Formula, Symmetry, System, Functional, Remark, Result
Mg4Ni12GeP5, "I4/mmm, no. 139", -, ML-r²SCAN, -, plasma energy in r2SCAN 3.14 eV
amorphous GeTeSe (atomic ratio Ge:Te:Se = 39:8:53), -, -, ML-r²SCAN with HSE06's shift, a learned potential made the glass; this method failed a lab check, predicted Tauc gap 1.13 eV
MgCdO2, "Pna21, no. 33", -, ML-r²SCAN, -, electronic permittivity 3.78
Tl2MgSiS4, "I-42m, no. 121", -, ML-r²SCAN, -, shear modulus 13.6 GPa
Rh2P/InGaP2(110), -, -, ML-r²SCAN with HSE06 band edges, this method failed a lab check, electron barrier 0.77 eV
Cs3KCl4O12, Pbcm, -, ML-r²SCAN, -, hole mass 16.2 m_e
TiRh2Cu, "Pmmn, no. 59", -, ML-r²SCAN, -, plasma frequency 3.81 eV
amorphous SbSe (atomic ratio Sb:Se = 35:65), -, -, an ML model of a learned potential, -, density 5.19 g/cm³
HfZrNbIn4, "Cmcm, no. 63", (110) slab, ML-r²SCAN, -, work function 4.16 eV
RbScZnTe3, "Cmcm, no. 63", 300 K, ML-r²SCAN+rVV10, -, isotopically pure lattice thermal conductivity 1.32 W/(m K)
BaYAgSe3, "Cmcm, no. 63", -, ML-r²SCAN and r²SCAN+rVV10, -, static dielectric constant 15.1
"amorphous Si–B–Ca–O–N (26.8 at.% Si, 11.7 at.% B, 4.8 at.% Ca, 18.7 at.% O and 38.1 at.% N)", -, -, ML-r²SCAN+rVV10, a learned potential made the glass, Young's modulus 146 GPa